A fitted model's guesses for known or invented materials (not simulated directly):

With ML-DFT (r2SCAN), we obtain for the HfLiS$_2$ (10$\bar{1}$7) surface (R$\bar{3}$m) a workfunction of 3.20 eV.
Calculations on La$_3$Y$_3$Ge$_{26}$Pd$_4$Pt$_4$ (P$\bar{4}$m2) with ML-DFT (r2SCAN) yield a heat of formation of -0.54 eV atom⁻¹.
With ML-DFT (r2SCAN), we obtain for CaSnO2(C2O4) (Cmmm) an optical dielectric constant of 3.14.
Calculations on a dilute Pd solute in Zn (P63/mmc) with ML-DFT (r2SCAN) yield a solution energy relative to the elemental solute of -0.82 eV.
With ML-DFT (r2SCAN), we obtain for amorphous Ta10Se83Hf7 (remark: a learned potential made the glass) a static dielectric constant of 12.0.
Calculations on Ag$_3$Sb (I4/mmm) with ML-r²SCAN+rVV10 yield a heat of formation of 0.09 eV atom⁻¹.
Calculations on SnSiS$_3$ (P2$_1$/c) with ML-hybrid DFT (HSE06) yield a predicted VBM–CBM gap of 2.51 eV.
Calculations on the TiCr$_2$/c-BN(001) contact with ML-DFT (r2SCAN) yield an interface energy per unit area of 2.99 J/m^2.
With ML-hybrid DFT (HSE06), we obtain for the SnAg$_2$TeO$_2$ (3 1 0) surface (Cmc2$_1$) (from the bulk band edges) a VBM depth below vacuum of 5.85 eV.
With ML-DFT-PBEsol, we obtain for the (001) surface of InZnBi2 (P-4m2) a workfunction of 4.31 eV.
Calculations on Nb$_8$N$_5$ (R$\bar{3}$m) with ML-DFT (r2SCAN) yield a B$_0$ of 277 GPa.
Calculations on Zn$_3$Ca$_5$Sr$_2$Te$_3$O$_{23}$ (C2/m) with ML-r²SCANh yield a static ε$_r$ of 16.8.
Calculations on the CuSiAsS (10$\bar{1}$4) surface (R3m) (from the bulk band edges) with ML-r²SCAN+rVV10 yield a VBM depth below vacuum of 4.89 eV.
With ML-DFT (r2SCAN), we obtain for TiSc5 (P4/mmm) an intrinsic resistivity at 300 K of 84 micro-ohm cm.
With ML-DFT (r2SCAN), we obtain for SnZnLa (P$\bar{6}$2m) an intrinsic resistivity at 300 K of 80 micro-ohm cm.
With ML-DFT (r2SCAN), we obtain for AlScAg$_2$O$_4$ (P$\bar{1}$) an optical dielectric constant of 5.33.